Surrogate-model predictions

bixbyite scandium oxide (#206), migration of the Mn interstitial, charge state +2 by surrogate HSE06 → migration barrier 1.16 eV
silicon (Si), H–vacancy pair moving on the Si sublattice, charge state -1 by surrogate r2SCAN → migration barrier 1.84 eV
α-quartz silica (#154), migration of the F interstitial, charge state +1 by surrogate r2SCAN → migration barrier 1.08 eV
zinc oxide (ZnO), P–vacancy pair moving on the Zn sublattice, charge state +1 by ML-estimated r2SCAN → migration barrier 2.93 eV
AlN (P63mc), Ba migration by the interstitial mechanism, wurtzite, charge +2 by ML-estimated r2SCAN → migration barrier 1.05 eV
β-gallium oxide (#12), P–vacancy pair moving on the Ga sublattice, charge state -1 by estimated r2SCAN → migration barrier 3.64 eV
4H-silicon carbide (#186), S–vacancy pair moving on the C sublattice, charge state -2 by estimated HSE06 → migration barrier 4.04 eV
monoclinic zirconia (#14), migration of the vanadium interstitial, charge state +2 by surrogate HSE06 → migration barrier 2.76 eV
WS2 (P63/mmc), As migration by the interstitial mechanism, bulk 2H, charge +1 by ML-HSE06 → migration barrier 0.87 eV
rhombohedral lanthanum aluminate (#167), migration of the Pt interstitial, charge state +2 by ML-r2SCAN → migration barrier 2.19 eV
zinc selenide (ZnSe), migration of the Br interstitial, charge state -1 by estimated HSE06 → migration barrier 0.97 eV
CaF2 (Fm-3m), As migration by the interstitial mechanism, fluorite-type, charge -1 by estimated r2SCAN → migration barrier 0.72 eV